A machine-learned model estimated all of the following values to approximate the stated functional; they are not calculations or measurements. Some random noise has been added.

The ML-HSE06 hybrid DFT prediction for the sequential binding energy (energy with which the preformed neutral cluster holds one further neutral interstitial) of a cluster of three As substituted next to a vacancy in Si with one Ni atom in an interstitial position attached is 2.7 eV.
For the interstitial-to-cluster binding energy of an extra Li atom between lattice sites held at a complex of one vacancy and two Mg on adjoining lattice sites in diamond cubic Si (Fd-3m) (remark: all defects neutral), ML-HSE06 hybrid DFT yields 1.19 eV.
The ML-HSE06 hybrid DFT prediction for the interstitial trapping energy of a monovacancy with one Te substituted in its first shell in diamond-cubic Ge with interstitial Li attached (remark: all defects neutral) is 1.8 eV.
For a complex of a Nb interstitial and a substitutional Si impurity (Nb_i–Si_Ge) in diamond-cubic Ge, ML-HSE06 hybrid DFT gives the binding energy of the complex (positive if bound) for neutral defects as 0.31 eV.
ML-HSE06 hybrid DFT predicts the stepwise interstitial binding energy for a single N interstitial added to a single Se3V defect in diamond-cubic germanium (Fd-3m, No. 227) (remark: all defects neutral) to be 1.6 eV.
Applied to the complex formed when Zr at an interstitial site joins the dopant-decorated vacancy N3V in α-germanium (remark: all defects neutral), ML-HSE06 hybrid DFT gives the interstitial trapping energy as about 4.2 eV.
The ML-HSE06 hybrid DFT result for the binding energy of the added interstitial of the defect in diamond-cubic Ge (Fd-3m) made by adding the Ni interstitial to a monovacancy with four Te substituted in its first shell (remark: all defects neutral) is 1.1 eV.
The ML-HSE06 hybrid DFT functional places the pairing energy (neutral pair from neutral constituents, isolated defects minus complex) for interstitial Ag next to interstitial O in diamond cubic Si (Fd-3m) at 0.8 eV.
For Be on the Ge site neighboring Re on the Ge site in zinc blende Si<sub>0.5</sub>Ge<sub>0.5</sub> (chemically ordered alloy), the binding energy (positive if they attract) (between neutral defects) expected from ML-HSE06 hybrid DFT is 0.3 eV.
With ML-HSE06 hybrid DFT, the sequential binding energy (energy with which the preformed neutral cluster holds one further neutral interstitial) for the Hf interstitial trapped by a single Sb3V defect in diamond-cubic Ge (Fd-3m) is about 1.8 eV.
